Cu2CdGeTe3Se (space group Cm), interstitial Pt | an ML model of the study of a defect (r2SCAN+rVV10, against HSE06's band edges) (remark: further charges may be stable) | defect's formation energy in mid-gap, under the growth that favours it: 2.14 eV
Sr3AlP3 (space group Cmce), La on Sr's site, in the growth that favours it most | ML-r2SCAN+rVV10 with HSE06 band edges (remark: further charges may be stable) | formation energy with Fermi level in mid gap: 0.04 eV
orthorhombic Al4SnO7 (space group Pmn21), Sn antisite on the Al site, at the chemical potential limit most favorable to the defect | ML-r2SCAN with HSE06 band edges (remark: further charges may be stable) | formation energy with Fermi level in mid gap: 1.46 eV
tetragonal ordered Mg0.4Cd0.2Zn0.4Te (space group I-4m2), Tl replacing Mg, at the chemical potential limit most favorable to the defect | ML-r2SCAN+rVV10 with HSE06 band edges (remark: further charges may be stable) | formation energy with Fermi level in mid gap: 0.82 eV
CuMgVO4 (space group Cmcm), F on O's site, in the growth that favours it most | ML-r2SCAN with HSE06 band edges (remark: further charges may be stable) | formation energy with Fermi level in mid gap: 1.46 eV
tetragonal CuAl3As2Se2 (space group P-4m2), In replacing Cu, at the chemical potential limit most favorable to the defect | ML-r2SCAN with HSE06 band edges (remark: further charges may be stable) | formation energy with Fermi level in mid gap: 1.52 eV
rhombohedral As6O (space group R-3m), O monovacancy, at the chemical potential limit most favorable to the defect | ML-r2SCAN with HSE06 band edges (remark: further charges may be stable) | formation energy with Fermi level in mid gap: 0.46 eV
cubic Na2S (space group Fm-3m), P replacing S, at the chemical potential limit most favorable to the defect | ML-r2SCAN with HSE06 band edges (remark: further charges may be stable) | formation energy with Fermi level in mid gap: 1.06 eV
monoclinic ordered AgInSe1.5S0.5 (space group C2), Gd replacing In, at the chemical potential limit most favorable to the defect | ML-r2SCAN+rVV10 with HSE06 band edges (remark: further charges may be stable) | formation energy with Fermi level in mid gap: 1.09 eV
hexagonal Ba3Te2O9 (space group P63/mmc), N replacing O | an ML model of the study of a defect (r2SCAN, against HSE06's band edges) (remark: further charges may be stable) | defect's formation energy in mid-gap, under the growth that favours it: 4.30 eV
trigonal ordered Mg0.5Cd0.5Se (space group P3m1), Ho replacing Cd, at the chemical potential limit most favorable to the defect | ML-r2SCAN+rVV10 with HSE06 band edges (remark: further charges may be stable) | formation energy with Fermi level in mid gap: 0.44 eV
orthorhombic Ca2HfO4 (space group Pbam), Nb replacing Hf, at the chemical potential limit most favorable to the defect | ML-r2SCAN with HSE06 band edges (remark: further charges may be stable) | formation energy with Fermi level in mid gap: 0.07 eV
orthorhombic SrBi2Ta2O9 (space group Cmc21), Zr replacing Sr, at the chemical potential limit most favorable to the defect | ML-r2SCAN with HSE06 band edges (remark: further charges may be stable) | formation energy with Fermi level in mid gap: -0.18 eV
tetragonal ZnGeAs2 (space group I-42d), interstitial H atom | an ML model of the study of a defect (r2SCAN, against HSE06's band edges) (remark: further charges may be stable) | defect's formation energy in mid-gap, under the growth that favours it: 1.79 eV
monoclinic CaBi2O4 (space group C2/m), La replacing Ca, at the chemical potential limit most favorable to the defect | ML-r2SCAN with HSE06 band edges (remark: further charges may be stable) | formation energy with Fermi level in mid gap: -0.14 eV
tetragonal Li8N2Te (space group I41md), Eu replacing Li, at the chemical potential limit most favorable to the defect | ML-r2SCAN with HSE06 band edges (remark: further charges may be stable) | formation energy with Fermi level in mid gap: 1.62 eV
triclinic ordered Ga0.5Al1.5O3 (space group P-1), Be replacing Al, at the chemical potential limit most favorable to the defect | ML-r2SCAN with HSE06 band edges (remark: further charges may be stable) | formation energy with Fermi level in mid gap: 0.77 eV
rhombohedral As2Te2Se (space group R-3m), Ge replacing As | an ML model of the study of a defect (r2SCAN+rVV10, against HSE06's band edges) (remark: further charges may be stable) | defect's formation energy in mid-gap, under the growth that favours it: 0.33 eV
monoclinic Al4(P2S6)3 (space group C2), As replacing S, at the chemical potential limit most favorable to the defect | ML-r2SCAN+rVV10 with HSE06 band edges (remark: further charges may be stable) | formation energy with Fermi level in mid gap: 1.31 eV
tetragonal Ga2BiP (space group I-42d), interstitial Ag atom | an ML model of the study of a defect (r2SCAN+rVV10, against HSE06's band edges) (remark: further charges may be stable) | defect's formation energy in mid-gap, under the growth that favours it: 1.49 eV
rhombohedral NaLaS2 (space group R-3m), S monovacancy, at the chemical potential limit most favorable to the defect | ML-r2SCAN+rVV10 with HSE06 band edges (remark: further charges may be stable) | formation energy with Fermi level in mid gap: -0.36 eV
tetragonal Ag2ZnSiSe4 (space group I-4), B replacing Si, at the chemical potential limit most favorable to the defect | ML-r2SCAN with HSE06 band edges (remark: further charges may be stable) | formation energy with Fermi level in mid gap: 0.48 eV
triclinic YPO3S (space group P-1), O monovacancy, at the chemical potential limit most favorable to the defect | ML-r2SCAN+rVV10 with HSE06 band edges (remark: further charges may be stable) | formation energy with Fermi level in mid gap: 1.29 eV
orthorhombic CsBeVO4 (space group Pnma), native Be interstitial, at the chemical potential limit most favorable to the defect | ML-r2SCAN with HSE06 band edges (remark: further charges may be stable) | formation energy with Fermi level in mid gap: 0.71 eV
monoclinic BaGeSiO5 (space group C2/c), Cl replacing O, at the chemical potential limit most favorable to the defect | ML-r2SCAN with HSE06 band edges (remark: further charges may be stable) | formation energy with Fermi level in mid gap: 2.06 eV
wurtz-stannite Cu2MgSiS4, Sn replacing Si, at the chemical potential limit most favorable to the defect | ML-r2SCAN with HSE06 band edges (remark: further charges may be stable) | formation energy with Fermi level in mid gap: 0.87 eV
tetragonal AgMg2AlTe4 (space group I-42m), Mg antisite on the Ag site, at the chemical potential limit most favorable to the defect | ML-r2SCAN+rVV10 with HSE06 band edges (remark: further charges may be stable) | formation energy with Fermi level in mid gap: 0.42 eV
Y3ScO6 (space group R-3), N on O's site, in the growth that favours it most | ML-r2SCAN with HSE06 band edges (remark: further charges may be stable) | formation energy with Fermi level in mid gap: 1.55 eV
triclinic MgGe2O5 (space group P-1), Mg antisite on the Ge site, at the chemical potential limit most favorable to the defect | ML-r2SCAN with HSE06 band edges (remark: further charges may be stable) | formation energy with Fermi level in mid gap: 2.07 eV
orthorhombic Ca5Ga6O14 (space group Cmc21), Ga antisite on the Ca site, at the chemical potential limit most favorable to the defect | ML-r2SCAN with HSE06 band edges (remark: further charges may be stable) | formation energy with Fermi level in mid gap: 0.33 eV
monoclinic Al2Se3 (space group Cc), Zr replacing Al, at the chemical potential limit most favorable to the defect | ML-r2SCAN with HSE06 band edges (remark: further charges may be stable) | formation energy with Fermi level in mid gap: 1.40 eV
orthorhombic K4NaCuO3 (space group Immm), Na antisite on the Cu site, at the chemical potential limit most favorable to the defect | ML-r2SCAN with HSE06 band edges (remark: further charges may be stable) | formation energy with Fermi level in mid gap: 0.54 eV